MnNb₂Au₂ [I4/mmm, no. 139] by ML-r²SCAN -> daylight through a 10 nm film 19.3 %